ML estimates for known or invented materials:

Pd2Ru13 [P-1]; ML-r2SCAN meta-GGA; formation energy: 0.08 eV atom⁻¹
Nd2Si2O7 [P-1]; ML-HSE06 hybrid DFT; formation energy: -3.31 eV atom⁻¹
KBS4O12Cl4 [Pm]; ML-r2SCAN meta-GGA; formation energy: -1.34 eV atom⁻¹
Ti4RuZn [Cmc21]; ML-r2SCAN meta-GGA; formation energy: -0.32 eV atom⁻¹
MgPd2AsP [P-3m1]; ML-r2SCAN meta-GGA; formation energy: -0.46 eV atom⁻¹
FeMoTe2 [P3m1]; ML-r²SCAN+rVV10; formation energy: -0.07 eV atom⁻¹
IrI3Cl [Cc]; ML-r²SCAN+rVV10; formation energy: -0.24 eV atom⁻¹
Bi2CrInSe6 [P-1]; ML-r²SCAN+rVV10; formation energy: -0.54 eV atom⁻¹